Approximate values from a learned model for known or invented materials.

Calculations on SiAs4Se7 (space group P-3m1) with ML-r²SCAN+rVV10 yield a hole mass of 0.36 m_e.